Approximate values from a learned model for materials that may not exist

| Crystal | Space group | Functional | Young's modulus [GPa] |
|---|---|---|---|
| monoclinic La₁₆MnNi₈Bi₉Se₈ | Cc | ML-r²SCAN+rVV10 | 86 |
| Sr11GeS12 | Cm | ML-PBEsol | 75 |
| orthorhombic CoPd₆Sn intermetallic | Imm2 | ML-PBEsol | 145 |
| trigonal Ba₆Sr₆AlGaAu₂ | P3̄1c | ML-r2SCAN | 20 |
| cubic RhY intermetallic | P2₁3 | ML-r2SCAN | 90 |
| orthorhombic CoZn₂In intermetallic | Cmmm | ML-r2SCAN | 120 |
| monoclinic Y₃Au₄Mn₂ intermetallic | C2/m | ML-r2SCAN | 82 |
| NaVO2(OH)2 | P21 | ML-r²SCAN+D4 | 43 |
| trigonal ZrCu₆AgP₂Pd₅ | P3̄m1 | ML-r2SCAN | 109 |
| Pd3MgAu6Al2O6 | Cm | ML-r2SCAN | 118 |
| tetragonal barium iridium gallium oxide (Ba₅Ir₂Ga₂O₅) | P4/nmm | ML-r2SCAN | 100 |
| monoclinic calcium yttrium iron silicide (CaYFe₂Si₄) | Pm | ML-r2SCAN | 162 |